Estimates for ideal, clean interfaces

{"formula": "cubic TiPtSn(110) deposited on orthorhombic Ca2Ge(011)", "xc": "ML-r2SCAN+rVV10", "work of separation W_sep [J/m^2]": 1.86}
{"formula": "P21/m NbSe3(001) on P6/mmm SrAg5(11-21)", "xc": "ML-r2SCAN+rVV10", "work of separation W_sep [J/m^2]": 1.26}
{"formula": "trigonal BaMg2Bi2(10-11) deposited on rhombohedral Sr2NBr(10-14)", "xc": "ML-r2SCAN+rVV10", "work of separation W_sep [J/m^2]": 0.63}
{"formula": "hexagonal MnSb(10-11) deposited on hexagonal LaCu2(10-11)", "xc": "ML-r2SCAN+rVV10", "work of separation W_sep [J/m^2]": 2.15}
{"formula": "Pnma CaTiO3(100) on P21/c LaTaO4(001)", "xc": "ML-r2SCAN+rVV10", "work of separation W_sep [J/m^2]": 1.32}
{"formula": "film of Pt(001) on CeO2(110)", "xc": "ML-r2SCAN+rVV10", "remark": "this method failed a lab check: a work of adhesion's change between two substrates", "work of separation W_sep [J/m^2]": 1.66}
{"formula": "orthorhombic ZrPtGe(001) deposited on orthorhombic PdSi(101)", "xc": "ML-r2SCAN+rVV10", "work of separation W_sep [J/m^2]": 2.96}
{"formula": "Fd-3m CoAl2O4(111) on P63/mmc K3P(10-10)", "xc": "ML-r2SCAN+rVV10", "work of separation W_sep [J/m^2]": 1.41}